# Output of a DFT surrogate for known or invented materials (not simulated directly)

[ML-r2SCAN+rVV10 with HSE06 band edges] monolayer PtS2 on Ni(111) (remark: this method failed a lab check): Schottky barrier to the conduction band = 1.24 eV
[ML-r2SCAN+rVV10 with HSE06 band edges] 1L-h-BN on a Cd (0001) electrode (remark: this method failed a lab check): Schottky barrier to the conduction band = 2.42 eV
[ML-r2SCAN+rVV10 with HSE06 band edges] 1L-PtTe2 on a VTe2 electrode (remark: this method failed a lab check): Schottky barrier to the conduction band = 0.75 eV
[ML-r2SCAN+rVV10 with HSE06 band edges] monolayer MoSSe (S side down) on Cd(0001) (remark: this method failed a lab check): Schottky barrier to the conduction band = 0.17 eV
[ML-r2SCAN+rVV10 with HSE06 band edges] 1L-phosphorene on an AuIn2 (111) electrode (remark: this method failed a lab check): Schottky barrier to the conduction band = 0.37 eV
[ML-r2SCAN+rVV10 with HSE06 band edges] monolayer ZrNCl on V(110) (remark: this method failed a lab check): Schottky barrier to the conduction band = -0.18 eV
[ML-r2SCAN+rVV10 with HSE06 band edges] 1L-ZrS3 on a graphite electrode (remark: this method failed a lab check): Schottky barrier to the conduction band = 0.16 eV
[ML-r2SCAN+rVV10 with HSE06 band edges] monolayer SnSe on Au(111) (remark: this method failed a lab check): Schottky barrier to the conduction band = 1.02 eV